# Learned estimates of DFT results for real and hypothetical materials (not first-principles results)

We ran ML-r2SCAN+rVV10 with HSE06 band edges on the CuPd(110)–Bi2O3(−101) interface and found that its electron barrier is 1.74 eV.
We ran ML-hybrid DFT (HSE06) on NaLaTa2O7 in P4122 and found that its static permittivity is 62.0.
We ran ML-hybrid DFT (HSE06) on Al incorporated on the Zn sublattice (Al_Zn) in monoclinic MgZnMo2S9 in C2/c (remark: further charges may be stable) and found that its transition level above valence band (+1/0) is 1.24 eV.
We ran ML-DFT (r2SCAN) on K6Ag3Sn8P3Au in P213 and found that its hole mass is 1.85 m_e.
We ran ML-DFT-PBEsol on the (110) surface of Cd8O7Te in Fm-3m and found that its work function is 4.86 eV.
When K2Pt3Cl8 in R-3 is calculated with ML-r2SCAN+U, the hole mass is 10.1 m_e.
When amorphous SiSrOx (Si:Sr = 87:13) is calculated with ML-DFT (r2SCAN) (remark: a learned potential made the glass), the formation energy is -2.97 eV/atom.
We ran ML-r2SCAN+rVV10 on bilayer CuF(OH) (remark: this method failed a lab check) and found that its work of separation is 0.862 J/m².
We ran ML-HSE06+D3 on rhombohedral COSe in R3m and found that its predicted band gap is 4.70 eV.
When the GaAsSb (Sb fraction 0.625)/MgSe heterojunction, pseudomorphic on Zn0.875Cd0.125Se(001) is calculated with ML-HSE06 + spin-orbit coupling (remark: this method failed a lab check), the hole barrier from the first layer into the second is 2.43 eV.
When V_Cu migration in orthorhombic BaYCuO3 in Cmcm (ion charge: 1, path: the easiest) is calculated with ML-HSE06 on a learned potential's paths, the migration barrier is 1.73 eV.
We ran ML-DFT (r2SCAN) on a crystalline Os3Zr/a-HfO2 gate stack, interfacial oxygen 7 nm⁻² (remark: a learned potential made the glass) and found that its unrelaxed work of separation is 3.36 J/m².